Estimates, from a fitted model

For each compound: ML-estimated band gap [eV]; ML-estimated thermal conductivity λ [W/(m K)]; ML-estimated dielectric constant ε_∞; ML-estimated static dielectric constant
Li₇TaN₄: 3.24, 3.9, 4.61, 13
Ge₂Pr₂Te₂O₅ (I4/mmm): 1.85, 2.5, 5.3, 14
Au₀.₁Lu₁.₉O₃: 4.37, 6.3, 3.71, 12
Si0.15Sn0.85Se: 1.02, 0.71, 13.0, 30
Rb2Si2S5: 3.93, 1.1, 3.55, 6.5
Fe₇Co₃O₁₃F: 1.87, 6.4, 5.5, 16
MnGeC2: 1.53, 19, 9.3, 15
NaAlSe₁.₉O₀.₁: 3.41, 1.1, 4.26, 9
Zn₀.₀₃Cd₀.₉₇Se: 1.75, 4.9, 6.1, 10
Zn₀.₃Mg₀.₇Rh₂O₄: 2.13, 9, 5.8, 10
RhAsS: 1.32, 14, 15.5, 20
Sr₅PN₅: 1.18, 2.1, 5.2, 15
Ca₀.₇₅Cd₀.₂₅F₂: 8.77, 3.0, 2.14, 8.0
Be₀.₃₂Zn₀.₆₈O: 4.28, 15, 3.39, 8
Ba₀.₈Sr₀.₂O: 4.11, 1.4, 3.79, 43
KYZrO₄: 5.33, 2.9, 3.68, 19